## YTaO4(001) [P2/c]/TaON(100) [P21/c]
ML-r2SCAN+rVV10 with HSE06 band edges results
valence-band edge of YTaO4 above that of TaON: -1.5 eV

## ZnGa2Se4(001) [I-4]/SrS(100) [Fm-3m]
ML-r2SCAN+rVV10 with HSE06 band edges results
valence-band edge of ZnGa2Se4 above that of SrS: 0.9 eV